Within ML-r2SCAN, amorphous SiO2/HfO2 with an oxide layer of 50% Ag and 50% Y (remark: a learned potential made the glass; this method failed a lab check; the HfO2 is largely crystalline) is found to have a ΔVth of -0.855 V.